Estimated by a model fitted to DFT

When Cr3C (001) grown on Ru4Si3 (001) is calculated with ML-estimated r²SCAN+rVV10, the work of interfacial separation is 5.05 J m-2. When Hf (0001) grown on Ba4Ta2O9 (0001) is calculated with ML-estimated r²SCAN+rVV10 (remark: this method failed a lab check: work of separation), the work of interfacial separation is 1.27 J m-2. We ran ML-estimated r²SCAN+rVV10 on Fm-3m ZrN(100) on Im-3m Mo(111) and found that its work of interfacial separation is 2.91 J m-2. We ran ML-estimated r²SCAN+rVV10 on Zr5Si3 (10-10) grown on Mg (0001) and found that its work of interfacial separation is 2.31 J m-2.